Task: estimate the ML-r2SCAN+rVV10 result for amorphous Ge0.1Sb0.36Se0.54 (remark: a learned potential made the glass).
Answer: mean coordination 2.6

Q: What does ML-r2SCAN+rVV10 give for amorphous Si35Ge5Te46Ag14 (remark: a learned potential made the glass)?
A: The mean coordination is 3.6.

Task: estimate the ML-r2SCAN result for amorphous Al0.59Co0.07Mo0.04B0.3 (remark: a learned potential made the glass).
Answer: mean coordination 10.5

Q: What does ML-r2SCAN give for amorphous Ni0.55Mo0.45 (remark: a learned potential made the glass)?
A: The mean coordination is 12.3.

Q: What does ML-r2SCAN+rVV10 give for amorphous Ge25Se56S19 (remark: a learned potential made the glass)?
A: The mean coordination is 2.5.

Task: estimate the ML-r2SCAN+rVV10 result for amorphous Si27As12Se61 (remark: a learned potential made the glass).
Answer: mean coordination 2.7

Q: What does ML-r2SCAN+rVV10 give for a-Te-As-Ge-Si (22 at.% As, 8 at.% Ge and 5 at.% Si, balance Te) (remark: a learned potential made the glass)?
A: The mean coordination is 2.5.

Q: What does ML-r2SCAN+rVV10 give for amorphous Ge0.44Te0.3Se0.26 (remark: a learned potential made the glass)?
A: The mean coordination is 2.9.